ML-r2SCAN gives Lu$_3$UTeO$_{10}$ (#31) a mean linear CTE at room temperature of 6.2 ppm/°C.
ML-r2SCAN predicts that Bi4Pt2O (I4/mmm) has a mean linear CTE at room temperature of 13.7 ppm/°C.
ML-r2SCAN gives copper(II) pyrophosphate (#15) a mean linear CTE at room temperature of 6.4 ppm/°C.
ML-r2SCAN gives Ti$_7$MgPd$_8$ (#225) a mean linear CTE at room temperature of 11.6 ppm/°C.
ML-r2SCAN gives Au3Sn (P63/mmc) a mean linear CTE at room temperature of 20.7 ppm/°C.
ML-r2SCAN, quasi-harmonic to first order gives SiSn3P16 (P21/c) an average linear CTE at room temperature (r2SCAN) of 11.9 ppm/°C.
ML-r2SCAN predicts that Zr2OS3 (P21/m) has a mean linear CTE at room temperature of 10.0 ppm/°C.
ML-r2SCAN, quasi-harmonic to first order gives AuNi$_2$P (#59) an average linear CTE at room temperature (r2SCAN) of 14.1 ppm/°C.
ML-r2SCAN+rVV10, quasi-harmonic to first order predicts that Cd$_3$V$_2$S$_8$ (#166) has an average linear CTE at room temperature (r2SCAN) of 13.4 ppm/°C.
ML-r2SCAN, quasi-harmonic to first order predicts that Cr$_2$ZrO$_7$ (#58) has an average linear CTE at room temperature (r2SCAN) of 5.7 ppm/°C.
ML-r2SCAN, quasi-harmonic to first order predicts that BaB2C2 (P3221) has an average linear CTE at room temperature (r2SCAN) of 5.7 ppm/°C.
ML-r2SCAN gives YCoSn$_2$ (#11) a mean linear CTE at room temperature of 12.2 ppm/°C.
ML-r2SCAN, quasi-harmonic to first order gives MgRh$_3$Al$_5$ (#44) an average linear CTE at room temperature (r2SCAN) of 9.5 ppm/°C.
ML-r2SCAN, quasi-harmonic to first order predicts that PrNdTe$_2$ (#8) has an average linear CTE at room temperature (r2SCAN) of 11.7 ppm/°C.
ML-r2SCAN, quasi-harmonic to first order predicts that Fe$_2$HfO$_4$ (#227) has an average linear CTE at room temperature (r2SCAN) of 6.6 ppm/°C.
ML-r2SCAN, quasi-harmonic to first order predicts that Mn$_3$Ni$_2$Mo$_5$C$_5$ (#74) has an average linear CTE at room temperature (r2SCAN) of 7.2 ppm/°C.